Machine-learning estimates for real and hypothetical materials (not simulated directly).

ML-r2SCAN+rVV10 run on carbon (C) [P63/mmc], dilute substitutional Au (AuC) finished: solution energy relative to the elemental solute = 5.81 eV
ML-HSE06 run on Au2SeS4 [P21/m] finished: ion-clamped dielectric constant = 8.6
ML-r2SCAN+rVV10 run on C11H12N2OS [I-42d] finished: G = 5.4 GPa
ML-r2SCAN+rVV10 with HSE06 band edges run on Al2Sr3As4 [C2/c], Mg atom occupying an Al lattice site (MgAl) (remark: further charges may be stable) finished: acceptor level (−1/0) above Ev = 0.03 eV